Pt2Sn3 deposited on In2AsP(110) / ML-DFT (r2SCAN) / energy per unit interface area 0.66 J/m2
ZrBi on c-BN(110) / ML-DFT (r2SCAN) / energy per unit interface area 2.90 J/m2
VIr3 deposited on AlAs(110) / ML-DFT (r2SCAN) / energy per unit interface area 1.06 J/m2
Pd3Sn deposited on AlGaN2(000-1) / ML-DFT (r2SCAN) / energy per unit interface area 1.97 J/m2
Y5Ge3 on BAs(001) / ML-DFT (r2SCAN) / energy per unit interface area -0.27 J/m2
ScNi2 deposited on AlAs(110) / ML-DFT (r2SCAN) / energy per unit interface area 0.45 J/m2
CoGa on Cd2SeTe(110) / ML-DFT (r2SCAN) / energy per unit interface area 0.90 J/m2
Ru on O-terminated diamond(001) / ML-DFT (r2SCAN) / energy per unit interface area 0.77 J/m2
HfPd3 deposited on AlGaAs2(110) / ML-DFT (r2SCAN) / energy per unit interface area 1.10 J/m2
ZrNi3 deposited on ZnTe(001) / ML-DFT (r2SCAN) / energy per unit interface area 0.92 J/m2
YZn deposited on CdS(000-1) / ML-DFT (r2SCAN) / energy per unit interface area -2.31 J/m2
VPd2 deposited on CdZnTe2(110) / ML-DFT (r2SCAN) / energy per unit interface area 0.60 J/m2
PtSi on 6H-SiC(0001) / ML-DFT (r2SCAN) / energy per unit interface area 1.32 J/m2
Ru2B3 deposited on AlP(001) / ML-DFT (r2SCAN) / energy per unit interface area 1.33 J/m2
YGa deposited on AlN(10-10) / ML-DFT (r2SCAN) / energy per unit interface area 1.51 J/m2
Ni2Ga3 deposited on ZnS(110) / ML-DFT (r2SCAN) / energy per unit interface area 1.22 J/m2